Machine-learning estimates for real and hypothetical materials

ML-r²SCAN with spin–orbit coupling run on Ba3LaBiS6 (R-3c) finished: spin-splitting coefficient α for conduction electrons = 0.000 eV Å
ML-r²SCAN with spin–orbit coupling run on PdSnF4 (I4/m) finished: spin-splitting coefficient α for conduction electrons = 0.000 eV Å
ML-r²SCAN with spin–orbit coupling run on LiBaAlAs2 (C2/m) finished: spin-splitting coefficient α for conduction electrons = 0.000 eV Å
ML-r²SCAN with spin–orbit coupling run on SrTc2O8 (P-3) finished: spin-splitting coefficient α for conduction electrons = 0.000 eV Å